Estimates, from a fitted model

For each compound: ML-estimated Vickers hardness [gigapascals]; ML-estimated melting point [K]; ML-estimated volume per atom [Å³]
MnHg3Te4: 0.64 930 32
MnYB4: 22.9 2300 9.7
ZrMoWC3 [Fm-3m]: 19.5 2800 11.1
LuB0.5Rh3N0.5: 7.0 1900 13.7
Ti13Sn5C8: 3.90 2300 13.7
TmRh2Si2: 7.7 2200 15.8
TiNb2MoBrO5: 8.8 1700 14.5
EuNi6: 3.54 1600 13.4
Ho(GaRh)2: 4.56 1600 17.4
DyGa2Co: 5.1 1300 17.5
CaFeSi: 6.2 1500 19.2
P2O: 5.8 730 19.5
K3FeF6: 1.55 1100 16.4
Sm2.2Si2Mg0.8: 5.7 1700 23
TmTaO4 [C2/c]: 5.0 2200 12.0
Ca2V2NiTeO10: 5.2 1400 12.8
DyMn2Ge2 [I4/mmm]: 4.41 1600 17.4
Mn2.9Co0.1TeO6: 6.4 1700 12.0
Fe3Co3Cu3Pd [Fm-3m]: 2.56 1300 12.1
Fe2.7Mn0.3Si: 9.1 1600 11.2
Ti0.7Hf0.3C: 27.1 3400 11.2
HfTaAlMoWC5 [Fm-3m]: 17.3 2700 10.9
NiBi2: 2.18 820 23
TiO(ClO3)2: 2.25 510 13.9
Li2Zn5Si4O14 [P-1]: 6.7 1500 11.7
Na4Hf2Se3O15: 3.44 1200 13.6
Mo2P0.15As0.85O: 9.3 1700 14.2
Lu3Sb5O12 [I-43m]: 4.85 1400 15.7
Pt5S4: 6.5 1400 16.6
Y5SiGe2 [P63/mcm]: 5.2 2100 25
La2H2Sn: 3.41 1400 22
Ce3ReB7 [Cmcm]: 17.9 2300 12.5